Approximate values: calculated results with some random noise added.

In the approximate hybrid DFT (HSE06) description of Hf on In's site next to a vacancy of In in bixbyite In2O3 (Ia-3), the binding energy of the complex (energy cost of separating the pair) for neutral pair from neutral constituents is about 0.89 eV.
For reference, the approximate r2SCAN (VASP, unrelaxed) n-SBH change for an amorphous Ti0.62(Si,Ge)0.38 contact to Si0.5Ge0.5 with Sb substituting for Si in the film (site 1 of sample 3, neighbours: 4 Ti, 3 Ge) is 0.1 eV.
Q: What is the approximate HSE06+SOC ΔEc (In0.8125Al0.125Ga0.0625As relative to In0.5Al0.5As0.6875Sb0.3125) for the In0.5Al0.5As0.6875Sb0.3125–In0.8125Al0.125Ga0.0625As heterointerface grown on InAs(001)? A: -0.32 eV.
Within approximate hybrid DFT (HSE06), the dopant energy at the interface relative to that in bulk Al0.25Ga0.75N for P in place of N at the interface of Al0.25Ga0.75N on GaN(0001) (2.85×10¹⁴ per cm²) comes to -0.31 eV.
Approximate DFT (r2SCAN) | Cr migration by the vacancy mechanism in Rh (Fm-3m, fcc, on Rh's site, paired with a vacancy of Rh) | solute-vacancy binding energy (positive when binding is favorable) | -0.1 eV
Within approximate hybrid DFT (HSE06), the metastable (+2/+1) CTL above the VBM for a lanthanum substitutional on hafnium paired with a silicon substitutional on hafnium (La(Hf)–Si(Hf)) in monoclinic HfO2 (remark: the host may rearrange around La_Hf–Si_Hf(+2)) comes to about 0.07 eV.
Within approximate DFT (r2SCAN), the upper limit on E_mig for 3D diffusion for interstitial fluorine (F(i)) diffusion in rutile GeO2 (P42/mnm, tetragonal, -1 charge state) comes to 1.75 eV.
Question: For Pt migration by the interstitial mechanism in MoS2 (P63/mmc, bulk 2H, charge 0) (remark: r2SCAN's barrier changed by -0.10 eV from the smaller supercell to the larger, so it may not be converged in the cell's size), what is the migration energy barrier Em parallel to the (0 0 1) plane in approximate hybrid DFT (HSE06)? Answer: 0.81 eV.
Approximate r2SCAN (Ansatz, on VASP's structure) puts the energy change on segregation from the bulk for wide sample 3 of an amorphous Ti0.50(Si,Ge)0.50 contact to Si0.5Ge0.5 with S inserted in a void within the film (site 1, next to 1 Ti, 3 Ge and 3 Si) at about -2.28 eV.
For the La0.5Bi0.5GaO3–KNbO3 heterointerface grown on KNbO3(001), the ΔEv (La0.5Bi0.5GaO3 relative to KNbO3) at the approximate dielectric-dependent hybrid+SOC level of theory is about 0.72 eV.
This section concerns zinc replacing germanium or silicon at the interface of Si0.5Ge0.5 grown on (001)-oriented germanium (areal density 1.55 × 10¹⁴ cm⁻²) (remark: the alloy is an ordered stand-in), whose segregation energy relative to bulk germanium in approximate hybrid DFT (HSE06) is about -0.01 eV.
